Properties predicted by machine learning for possibly hypothetical materials

| Formula | Symmetry | System | Functional | Remark | Result |
|---|---|---|---|---|---|
| ZnSnAsP | R3 | Ir on Sn's site | an ML model of the study of a defect (r2SCAN, against HSE06's band edges) | further charges may be stable | ΔEf of the defect at midgap under optimal growth conditions for its formation 2.8 eV |
| LaCo₂As₂ | I4/mmm, no. 139 | - | ML-r²SCAN | without LO-TO splitting | highest-frequency Γ mode without LO–TO splitting 263 cm-1 |
| Rb₃K₂Sr₂Ta₂O₈F₃ | C2/m, no. 12 | - | ML-r²SCAN | - | predicted energy band gap 4.3 eV |
| I4₁/a CaMoO₄(001) grown on Fd3̄m Ge(110), fit 2 | - | - | ML-r2SCAN+rVV10 | this method failed a lab check | work of separation per unit area 0.5 J/m² |
| W(110) on In2O3(01−12) (corundum structure) | - | - | ML-r2SCAN+rVV10 | this method failed a lab check | interface separation energy 2.9 J/m² |
| CoAl(110)/ZnF₂(110) (rutile structure) interface | - | - | ML-r2SCAN+rVV10 | this method failed a lab check | interface separation energy 0.8 J/m² |
| VMoO5F | P21 | (10-1) surface, from the bulk band edges | ML-HSE | - | VBM depth below vacuum 9.7 eV |
| InTh₂CN₂(011̄2) | P3̄m1, no. 164 | - | an ML model of the study of adsorption in HSE06 (starting from r2SCAN's structures) | - | HSE06 adsorption energy of N -0.7 eV |
| monolayer GaS on VN(100) | - | - | ML-r2SCAN+rVV10 with HSE06 band edges | this method failed a lab check | φBn 0.4 eV |
| InAs₁₋ₓSbₓ (x = 0.125)/In₀.₃₇₅Al₀.₆₂₅As₀.₇₅P₀.₂₅ interface grown on AlAs₀.₁₈₇₅Sb₀.₈₁₂₅(001) | - | - | ML-HSE06 + spin-orbit coupling | this method failed a lab check | conduction band discontinuity ΔEc (positive if higher in the second layer) 0.9 eV |
| a-SiO₂/a-HfO₂ heterostructure with a ternary oxide interlayer of 50 cation% Ca and 50 cation% Gd | - | - | ML-r²SCAN | a learned potential made the glass; this method failed a lab check; the HfO2 is largely crystalline | Vt shift -0.69 V |
| amorphous Si₀.₉₅P₀.₀₅OxNy (N/(N+O) = 0.85) | - | - | ML-r²SCAN | a learned potential made the glass | static relative permittivity 8 |